Machine-learning estimates, not calculations

h-boron nitride [P6₃/mmc, #194], Be–Li defect pair (Be_B–Li_B); ML-HSE06 hybrid DFT (remark: shallow levels aren't counted); transition level below conduction band (0/-1): 3.88 eV
4H-silicon carbide, B–F defect pair (B_Si–F_C); surrogate HSE06 hybrid DFT (remark: shallow levels aren't counted); transition level below conduction band (+1/0): 1.24 eV
2H-WS2 [P63/mmc], Hf on W's site next to Te on S's site; estimated HSE06 hybrid DFT (remark: shallow levels aren't counted); transition level below conduction band (0/-1): 1.24 eV
zinc-blende SiGe [F-43m], S on Si's site next to Sc on Si's site, an ordered alloy; ML-predicted HSE06 hybrid DFT (remark: shallow levels aren't counted); transition level below conduction band (+1/0): 0.37 eV